Formula & Space group & Case & Theory & Remark & Result \\
\hline
interface of ZnSe$_{0.9375}$S$_{0.0625}$ with Ga$_{0.4375}$Al$_{0.5625}$As grown on GaAs(001) & - & - & ML-HSE06 + spin-orbit coupling & this method failed a lab check & barrier height for electrons going from ZnS$_{0.0625}$Se$_{0.9375}$ to Al$_{0.5625}$Ga$_{0.4375}$As 0.3 eV \\
In(110) (I4/mmm)/NdGaO$_{3}$(001) (Pnma) stack & - & - & ML-r2SCAN+rVV10 with HSE06 band edges & this method failed a lab check; 4f levels left out & electron barrier height 2.0 eV \\
interface of Ga$_{0.1875}$In$_{0.8125}$As with In$_{0.125}$Al$_{0.75}$Ga$_{0.125}$Sb grown on In$_{0.25}$Al$_{0.75}$Sb(001) & - & - & ML-HSE06 + spin-orbit coupling & this method failed a lab check & barrier height for electrons going from In$_{0.8125}$Ga$_{0.1875}$As to In$_{0.125}$Al$_{0.75}$Ga$_{0.125}$Sb 1.5 eV \\
NiAl2Se4 & P-3m1 & - & ML-r2SCAN+rVV10 & - & shear modulus 23 GPa \\
interface of In$_{0.5625}$Al$_{0.1875}$Ga$_{0.25}$Sb with In$_{0.4375}$Al$_{0.5625}$As$_{0.75}$Sb$_{0.25}$ grown on InSb(110) & - & - & ML-HSE06 + spin-orbit coupling & this method failed a lab check & barrier height for electrons going from In$_{0.5625}$Al$_{0.1875}$Ga$_{0.25}$Sb to In$_{0.4375}$Al$_{0.5625}$As$_{0.75}$Sb$_{0.25}$ -0.4 eV \\
orthorhombic Ca$_{2}$TiO$_{4}$ & Pbam, no. 55 & O self-interstitial (O$_\text{i}$), optimal growth conditions for forming the defect & ML-r2SCAN with HSE06 band edges & further charges may be stable & ΔH$_{f}$ (E$_{F}$ = E$_{VBM}$ + E$_{g}$/2) 1.6 eV \\
Ba2Ga6O11 & Pnnm & Cl on O's site & ML-r2SCAN with HSE06 band edges & further charges may be stable & charge-state transition level (0/-) referenced to the VBM 4.2 eV \\
Hf2Au on AlGaN2(000-1) & - & - & ML-r2SCAN with HSE06 band edges & this method failed a lab check & electron barrier height 1.3 eV \\
Ti$_{5}$Ge$_{3}$/β-Ga$_{2}$O$_{3}$(100) & - & - & ML-r2SCAN & - & areal energy density of the interface -1.8 J/m2 \\
amorphous Ge19Si5S76 & - & - & an ML model of a learned potential & - & dens. 2.1 g cm⁻³ \\
orthorhombic Ca$_{27}$Po$_{2}$S$_{25}$ & Immm, no. 71 & (011)-oriented surface & ML-r2SCAN+rVV10 & - & surface formation energy 0.7 J/m2 \\
Bi-Li-Nb-O glass (cation ratio Bi:Li:Nb = 48:41:11) & - & - & ML-r2SCAN with HSE06's shift & a learned potential made the glass; this method failed a lab check & predicted optical gap E$_{opt}$ from Tauc extrapolation 3.3 eV \\
CaSrSi & Pnma & temperature: 300 & ML-r2SCAN & - & direction-averaged phonon thermal conductivity of the isotopically pure crystal at 300 K from the Boltzmann transport equation with r2SCAN 2.4 W m-1 K-1 \\
tetragonal Ta$_{2}$W$_{5}$Pt & I4/mmm, no. 139 & - & ML-r2SCAN & - & plasma energy 4.6 eV \\
CaLaFeWO6 & P21 & - & ML-r2SCAN+U, with HSE06's ε∞ & - & low-frequency dielectric constant 24 \\
rhombohedral Sr$_{9}$Ca$_{3}$Sb$_{8}$Se$_{8}$S$_{16}$ & R$\bar{3}$m, no. 166 & - & ML-r2SCAN and r2SCAN+rVV10 & - & high-frequency dielectric constant 9 \\